Estimated by a model fitted to DFT

Q: What does ML-r2SCAN+rVV10 give for fcc Al(100)/tetragonal Ga2AsP(100) [zincblende (110)] (remark: this method failed a lab check: work of separation)?
A: The interfacial work of separation is 1.3 J/m2.

Q: What does ML-r2SCAN+rVV10 give for orthorhombic NiGe(011)/monoclinic AlWO4(20-1) (remark: this method failed a lab check: work of separation)?
A: The interfacial work of separation is 0.72 J/m2.

Q: What does ML-r2SCAN+rVV10 give for δ-ZnCl2(110)/trigonal CuScS2(11-20)?
A: The interfacial work of separation is 0.57 J/m2.

Q: What does ML-r2SCAN+rVV10 give for the CaTiO3(100) (orthorhombic perovskite structure)–W(110) interface (remark: this method failed a lab check: a work of adhesion's change between two substrates)?
A: The interfacial work of separation is 1.96 J/m2.

Task: estimate the ML-r2SCAN+rVV10 result for the Ni2Si(100) (Co2Si structure)–Sc(0001) interface (remark: this method has passed no lab check, and failed one on pairs that react).
Answer: interfacial work of separation 3.96 J/m2

Q: What does ML-r2SCAN+rVV10 give for bcc Na(100)/monoclinic TiO(20-1)?
A: The interfacial work of separation is 0.85 J/m2.

Task: estimate the ML-r2SCAN+rVV10 result for rhombohedral Bi2GeTe4(0001)/hexagonal CdSe(0001)B.
Answer: interfacial work of separation 0.39 J/m2

Task: estimate the ML-r2SCAN+rVV10 result for I4/mcm Zr2Ni(110) on P63/mmc Os(0001).
Answer: interfacial work of separation 5.03 J/m2

Task: estimate the ML-r2SCAN+rVV10 result for rhombohedral InSe(0001)/orthorhombic PbBr2(001).
Answer: interfacial work of separation 0.19 J/m2

Q: What does ML-r2SCAN+rVV10 give for Cmcm LaRh(111) on Fm-3m ThP(100)?
A: The interfacial work of separation is 1.77 J/m2.

Q: What does ML-r2SCAN+rVV10 give for cubic La2O3(110)/TiSi2-type RuAl2(111)?
A: The interfacial work of separation is 1.77 J/m2.

Task: estimate the ML-r2SCAN+rVV10 result for orthorhombic FeP2(101)/tetragonal AlGaAs2(001) [zincblende (100)].
Answer: interfacial work of separation 1.61 J/m2

Task: estimate the ML-r2SCAN+rVV10 result for P6222 NbSi2(10-10) on Pn-3m Ag2O(110) (remark: this method failed a lab check: work of separation).
Answer: interfacial work of separation 3.45 J/m2

Q: What does ML-r2SCAN+rVV10 give for CsCl-type TmTl(100)/fergusonite GdNbO4(110) (remark: this method failed a lab check: work of separation)?
A: The interfacial work of separation is 2.05 J/m2.

Q: What does ML-r2SCAN+rVV10 give for tetragonal CuAu(110)/CrB-type TaB(010)?
A: The interfacial work of separation is 3.92 J/m2.

Task: estimate the ML-r2SCAN+rVV10 result for rhombohedral Bi(01-12)/hexagonal InGaO3(10-12) (remark: this method failed a lab check: work of separation).
Answer: interfacial work of separation 0.89 J/m2

Q: What does ML-r2SCAN+rVV10 give for hexagonal Ti(0001)/cubic RbCaF3(100) (remark: this method failed a lab check: work of separation)?
A: The interfacial work of separation is 0.95 J/m2.

Task: estimate the ML-r2SCAN+rVV10 result for fcc Rh(100)/cubic RuAl(100).
Answer: interfacial work of separation 4.95 J/m2

Task: estimate the ML-r2SCAN+rVV10 result for trigonal SiTe2(10-10)/tetragonal WSi2(110).
Answer: interfacial work of separation 1.67 J/m2

Q: What does ML-r2SCAN+rVV10 give for delafossite PtCoO2(0001)/tetragonal Ta2Si(112)?
A: The interfacial work of separation is 6.65 J/m2.

Q: What does ML-r2SCAN+rVV10 give for hexagonal ScB2(10-11)/δ-NbN(100)?
A: The interfacial work of separation is 2.32 J/m2.

Q: What does ML-r2SCAN+rVV10 give for I41/a CaWO4(001) on P63mc AlN(11-20)?
A: The interfacial work of separation is 2.34 J/m2.

Task: estimate the ML-r2SCAN+rVV10 result for orthorhombic BaZnOS(010)/monoclinic AlNbO4(001).
Answer: interfacial work of separation 0.49 J/m2

Q: What does ML-r2SCAN+rVV10 give for Pm-3m RuAl(100) on Pnnm RuSb2(110) (remark: this method failed a lab check: work of separation)?
A: The interfacial work of separation is 3.65 J/m2.

Task: estimate the ML-r2SCAN+rVV10 result for I4/mcm Nb5Si3(110) on P63/mmc Be(0001).
Answer: interfacial work of separation 3.42 J/m2

Q: What does ML-r2SCAN+rVV10 give for the Si2N2O(110) (sinoite structure)–In(101) interface (remark: this method failed its lab check)?
A: The interfacial work of separation is 1.11 J/m2.

Q: What does ML-r2SCAN+rVV10 give for tetragonal NbP(001)/fluorite CaF2(111) (remark: this method failed a lab check: work of separation)?
A: The interfacial work of separation is 0.96 J/m2.

Task: estimate the ML-r2SCAN+rVV10 result for Cmcm NbB(111) on I-42d AgAlS2(101) (remark: this method failed a lab check: work of separation).
Answer: interfacial work of separation 1.79 J/m2

Task: estimate the ML-r2SCAN+rVV10 result for R-3m PtCoO2(0001) on Pm-3n Mo3Si(111).
Answer: interfacial work of separation 5.91 J/m2

Task: estimate the ML-r2SCAN+rVV10 result for cubic ZrB12(100)/orthorhombic TcP3(100) (remark: this method failed a lab check: work of separation).
Answer: interfacial work of separation 2.57 J/m2

Task: estimate the ML-r2SCAN+rVV10 result for orthorhombic HfTe5(010)/monoclinic BiSe2(10-1) (remark: this method failed a lab check: work of separation).
Answer: interfacial work of separation 0.31 J/m2

Task: estimate the ML-r2SCAN+rVV10 result for Be(0001) on Al-ended Ti3AlC2(0001) (312 MAX structure) (remark: this method has passed no lab check, and failed one on pairs that react).
Answer: interfacial work of separation 2.59 J/m2